C6O3S6(001) slab (space group P21)
functional: ML-r2SCAN+D4
VBM depth below vacuum: 6.3 eV

CuAlGeSiN4 (space group Pc), (010) surface
functional: ML-r2SCAN
VBM depth below vacuum: 4.7 eV

dipotassium oxalate (K2C2O4) (space group P21/c), (10-1) surface
functional: ML-r2SCAN+rVV10
VBM depth below vacuum: 5.1 eV

BeSe (space group F-43m), (110) surface
functional: ML-r2SCAN+rVV10
VBM depth below vacuum: 6.3 eV

BaMgCdCl6(10-12) slab (space group P-31c)
functional: ML-r2SCAN+rVV10
VBM depth below vacuum: 7.4 eV

Sr2LuV3O11(121) slab (space group P-1)
functional: ML-r2SCAN+U
VBM depth below vacuum: 7.1 eV

Sb2Si3O9(10-10) slab (space group P63/m)
functional: ML-r2SCAN+rVV10
VBM depth below vacuum: 6.8 eV

lithium aluminum diselenide (LiAlSe2) (space group I-42d), (110) surface
functional: ML-r2SCAN+rVV10
VBM depth below vacuum: 6.4 eV

ReO3-type aluminum trifluoride(100) slab
functional: ML-r2SCAN
VBM depth below vacuum: 10.1 eV

Sn4GePBr(102) slab (space group I-4)
functional: ML-r2SCAN
VBM depth below vacuum: 4.8 eV

Hg2TiO4(112) slab (space group Fddd)
functional: ML-r2SCAN
VBM depth below vacuum: 6.9 eV

La3InTe6(110) slab (space group Cmc21)
functional: ML-r2SCAN+rVV10
VBM depth below vacuum: 4.9 eV

LiLaSe2(001) slab (space group P-4m2)
functional: ML-r2SCAN+rVV10
VBM depth below vacuum: 5.2 eV

Zn3NiO4(0001) slab (space group R-3c)
functional: ML-r2SCAN+rVV10
VBM depth below vacuum: 5.0 eV

LiPbInO4(110) slab (space group Imma)
functional: ML-r2SCAN+rVV10
VBM depth below vacuum: 6.4 eV

RbN5(100) slab (space group Pmc21)
functional: ML-r2SCAN+rVV10
VBM depth below vacuum: 5.6 eV

trifluorobromomethane (CBrF3) (space group Cmc21), (110) surface
functional: ML-r2SCAN+rVV10
VBM depth below vacuum: 8.2 eV

Cs4Ba3Y6Be2Te16(011) slab (space group P-1)
functional: ML-r2SCAN+rVV10
VBM depth below vacuum: 4.4 eV

barium cobaltate (BaCoO3) (space group Pnma), (010) surface
functional: ML-r2SCAN
VBM depth below vacuum: 4.2 eV

Ir2Cr5RhO12 (space group P-3m1), (10-10) surface
functional: ML-r2SCAN
VBM depth below vacuum: 4.8 eV

Cs14Na7Bi7Te3As(100) slab (space group P1)
functional: ML-r2SCAN+rVV10
VBM depth below vacuum: 2.1 eV

Y3MoN5 (space group P21/c), (010) surface
functional: ML-r2SCAN
VBM depth below vacuum: 3.9 eV

MgNiGeO4(110) slab (space group Imma)
functional: ML-r2SCAN+U+rVV10
VBM depth below vacuum: 5.7 eV

AgCaVO4 (space group Pnma), (110) surface
functional: ML-r2SCAN+U
VBM depth below vacuum: 6.3 eV